ML-r²SCAN+rVV10 on a learned potential's paths gives vacancy-mediated Se self-diffusion in Ac3BSe6 (Cmc2_1) (ion charge: -2, path: the easiest) a diffusion energy barrier of 1.09 eV.

ML-DD-RSH-CAM gives a N vacancy (V_N) in RbBe2B19PN25 (P-1) (remark: further charges may be stable) a (−1/0) thermodynamic transition level above the valence band edge of 4.81 eV.

ML-r²SCAN predicts that Ho5Ti4 (R-3m) has a modulus of rigidity of 29.2 GPa.

ML-r²SCAN predicts that Ni6Te15As2PPd12 (C2/m) has an ωp of 2.55 eV.

ML-r²SCAN+rVV10 predicts that amorphous germanium-antimony-selenium (20 at.% Ge, 21 at.% Sb and 59 at.% Se) (remark: a learned potential made the glass) has a mass density (ρ) of 4.81 g/cm³.

ML-r²SCAN gives CaHf2Ti2C3N2 (I-42d) an incompressibility of 212 GPa.

ML-r²SCAN predicts that a dilute Ir impurity in Zn (P6/mmm) has an E_sol relative to the pure solute element of -0.50 eV.

ML-r²SCAN predicts that NiReN2 (P-6m2) has an E_form of -0.04 eV atom⁻¹.

ML-GGA-PBEsol predicts that Zr2BTe (P6_3/mmc) has an E_form of -0.86 eV atom⁻¹.

ML-r²SCAN gives the (10-11) face of MgPTe3 (R-3) a specific surface energy of 0.21 J m⁻².

ML-r²SCAN on a learned potential's paths predicts that Sn diffusing interstitially in Sn5Ag2 (Ibam) (path: the easiest) has a diffusion energy barrier of 0.18 eV.

ML-r²SCAN with HSE06 band edges gives Ti2Ga on AlN(10-10) (remark: this method failed a lab check) an electron injection barrier of 2.34 eV.

ML-r²SCAN with HSE06 band edges predicts that IrGe on diamond(111) (remark: this method failed a lab check) has an electron injection barrier of 4.55 eV.

ML-r²SCAN+rVV10 predicts that Ga3Si (P4_2/n) has an estimated E_gap of 0.00 eV.

ML-r²SCAN predicts that the In3Cu/HfO2 interface, with 4.5 O/nm² at the interface (remark: a learned potential made the glass) has a work per unit area to separate the interface without relaxation of 2.44 J m⁻².

ML-r²SCAN+rVV10 gives amorphous Zr25.3Si8O66.7 (remark: a learned potential made the glass) a formation energy per atom of -3.48 eV atom⁻¹.

ML-r²SCAN gives Al2Mo4P5N5 (C2/c) an incompressibility of 218 GPa.

ML-r²SCAN predicts that titanium containing dissolved zirconium at 400 kelvin has a Gibbs free energy of grain boundary segregation of -0.17 eV.

ML-r²SCAN with HSE06 band edges gives LaB6 on O-terminated diamond(001) (remark: this method failed a lab check) an electron injection barrier of 3.27 eV.

ML-r²SCAN predicts that the (100) face of K2BiNbO6 (Pmc2_1) has a specific surface energy of 0.79 J m⁻².

ML-r²SCAN predicts that Na2GeS3 (Cmc2_1) has an incompressibility of 27.7 GPa.

ML-r²SCAN+rVV10 with HSE06 band edges predicts that cubic BaF2(110) grown on pyrochlore Gd2Ti2O7(110) (remark: 4f levels left out) has a valence-band edge of the film above that of the substrate of -2.25 eV.

ML-r²SCAN with HSE06's shift predicts that non-crystalline Si0.44K0.38B0.13P0.05Ox (remark: a learned potential made the glass; this method failed a lab check) has an estimated Eg (Tauc) of 6.18 eV.

ML-r²SCAN with HSE06 band edges predicts that vanadium substituting for Zn in Zn2SnO4 (P4_122) (in the growth that favours it most) (remark: further charges may be stable) has a defect formation energy with EF halfway between the VBM and CBM of -1.32 eV.